Values estimated by a neural network for real and hypothetical materials

[ML-vdW-DF3-opt2] V8S9 in R3m: formation energy from the elements = -1.1 eV per atom
[ML-r²SCAN] CaEr3Sb4Ir8Pd4 in Fm-3m: formation energy from the elements = -0.6 eV per atom